# Output of a DFT surrogate for known or invented materials

We ran ML-r2SCAN+rVV10 with HSE06 band edges on rhombohedral sodium bismuthate (0001)/orthorhombic AlInN2(010) [wurtzite (10-10)], lattice match 2 and found that its VBO (NaBiO3 relative to AlInN2) is -2.26 eV.
When Zn on In's site in In3AlP4 (P-43m) is calculated with ML-HSE06 (remark: further charges may be stable), the (0/-1) charge transition level above the VBM is 0.07 eV.
When an InxGa1−xP (x = 0.125)/GaAs1−xPx (x = 0.1875) heterostructure, coherently strained to (001)-oriented GaAs is calculated with ML-HSE06 + spin-orbit coupling (remark: this method failed a lab check), the CBO (GaAs0.8125P0.1875 relative to In0.125Ga0.875P) is -0.03 eV.
We ran ML-r2SCAN on amorphous P70Al22Ba8 oxide (remark: a learned potential made the glass) and found that its low-frequency dielectric constant is 5.20.
We ran ML-r2SCAN+rVV10 on Sr2Bi2Se5 (P-3m1) and found that its hole effective mass is 0.78 m₀.
We ran ML-r2SCAN with hybrid band edges, after melting in r2SCAN on amorphous ZrO2 on SiGe (remark: this method failed a lab check) and found that its CBO (ZrO2 relative to SiGe) is 1.47 eV.
When monoclinic hafnium triselenide (001) covered by δ-NbN(100), lattice match 2 is calculated with ML-r2SCAN+rVV10 with HSE06 band edges (remark: this method failed a lab check), the n-type barrier height is 0.23 eV.
When a thallium(0001)/scheelite-structured strontium molybdate (112) stack is calculated with ML-r2SCAN+rVV10 with HSE06 band edges, the n-type barrier height is 0.81 eV.
When SmBiSb11As (P-3) is calculated with ML-r2SCAN+rVV10, the ħω_p is 2.14 eV.
We ran ML-r2SCAN+rVV10 on Tl2AgI3 (R-3) and found that its hole effective mass is 1.10 m₀.
We ran ML-r2SCAN on K3Bi3Ti4V2O18 (P2) and found that its shear modulus is 38.1 GPa.
When Zr9Ta3Rh4 (10-11) (P-62m) is calculated with ML-r2SCAN, the surface formation energy is 2.03 J/m^2.
We ran ML-r2SCAN+rVV10 on Cs2OsBr2Cl4 (I4/mmm) and found that its CBM effective mass is 11.3 m₀.
When Mg2Sc9Al2Zn3Ag (Amm2) is calculated with ML-r2SCAN, the ΔE_f is -0.27 eV per atom.
When a copper(001)/Re-ended rhenium diboride-structured rhenium diboride (0001) stack is calculated with ML-r2SCAN+rVV10 (remark: this method failed a lab check), the separation work is 4.07 J/m^2.
When rhombohedral trinickel diselenide (10-11) on cuprite cuprous oxide (110) is calculated with ML-r2SCAN+rVV10 (remark: this method failed a lab check), the ideal work of separation (W_sep) is 1.16 J/m^2.